| Crystal | Space group | Case | Method | Remark | Result |
|---|---|---|---|---|---|
| In$_{0.0625}$Al$_{0.9375}$As$_{0.0625}$P$_{0.9375}$/In$_{0.25}$Ga$_{0.75}$P heterojunction, coherently strained to (001)-oriented GaAs | - | - | ML-HSE06+SOC | this method failed a lab check | conduction-band offset (In$_{0.25}$Ga$_{0.75}$P minus In$_{0.0625}$Al$_{0.9375}$As$_{0.0625}$P$_{0.9375}$) 0.46 eV |
| O$_6$Ru$_2$V | No. 113 | - | ML-r2SCAN+U+rVV10 | - | estimated energy band gap 0.00 eV |
| interface between Ni$_3$Zn and Al$_2$O$_3$, with 7 interfacial O atoms per nm² | - | - | ML-r²SCAN | a learned potential made the glass | unrelaxed work of adhesion 2.40 J/m² |
| AsBe$_3$InP$_6$ | No. 186 | - | ML-r²SCAN | - | r2SCAN electronic dielectric constant 10.2 |
| GaPTeZn | No. 160 | - | ML-r2SCAN and r2SCAN+rVV10 | - | static relative permittivity 11.5 |
| PScSeZr | No. 8 | - | ML-HSE | - | estimated energy band gap 0.00 eV |
| Hg$_5$S$_6$Se$_4$Zn$_5$ | No. 3 | - | ML-r²SCAN | - | r2SCAN electronic dielectric constant 7.83 |
| Ti | P6/mmm | dilute Sn solute | ML-r²SCAN | - | ΔH$_{sol}$ (elemental solute reference) -1.07 eV |